Crystal; Space group; System; Method; Median lifetime (heat carriers) [ps]
TeSbS; P2₁/c, #14; T = 300 K; ML-DFT-r2SCAN; 10.3
6H-perovskite Ba₃NiRu₂O₉; -; T = 300 K; ML-DFT-r2SCAN; 9.5
AgTiO(AsO₄); P2₁/c, #14; T = 300 K; ML-DFT-r2SCAN; 2.08
LiMgHfNbO₆; R3, #146; T = 300 K; ML-DFT-r2SCAN; 11.1
BaSn(LaO₃)₂; R3̄, #148; T = 300 K; ML-DFT-r2SCAN; 3.52
K2Ca2TiP2Se9; R-3; at 300 K; ML-r2SCAN+rVV10; 5.4
Ag₃TiF₇; R3m, #160; T = 300 K; ML-DFT-r2SCAN; 1.91
La₃MoO₆; P2₁/m, #11; T = 300 K; ML-DFT-r2SCAN; 12.9
Ba₂HgS₃; Pnma, #62; T = 300 K; ML-r2SCAN+rVV10; 13.7
Ho₂O₂Te; P3̄m1, #164; T = 300 K; ML-DFT-r2SCAN; 15.3
MnLi₂P₂O₇; Pbcn, #60; T = 300 K; ML-r2SCAN+U; 5.6
Fe₃Ru₂CBr₁₈; P3̄1c, #163; T = 300 K; ML-r2SCAN+U+rVV10; 9.9
Sr₃Si₂B₆O₁₆; P1̄, #2; T = 300 K; ML-DFT-r2SCAN; 9.2
NbS₂I; Pnma, #62; T = 300 K; ML-r2SCAN+rVV10; 13.5
Ga₂GeO₅; Pnnm, #58; T = 300 K; ML-DFT-r2SCAN; 5.0
Li₃InSiS₇; C2/m, #12; T = 300 K; ML-DFT-r2SCAN; 6.3
Sn2W2O9; R3c; at 300 K; ML-DFT-r2SCAN; 10.7
Eu₇Br₂F₁₂; P6̄, #174; T = 300 K; ML-DFT-r2SCAN; 7.1
Ir2MnS4; Fd-3m; at 300 K; ML-DFT-r2SCAN; 73
MgGe2(YO4)2; P21/c; at 300 K; ML-DFT-r2SCAN; 7.2
Ho2O2S; P-6c2; at 300 K; ML-DFT-r2SCAN; 23.7
SrLaScZrO6; Pc; at 300 K; ML-DFT-r2SCAN; 12.0
Ti6Zn3FeP10O41; Cm; at 300 K; ML-r2SCAN+U; 4.08
K₄MgBi₂; R3̄m, #166; T = 300 K; ML-r2SCAN+rVV10; 11.3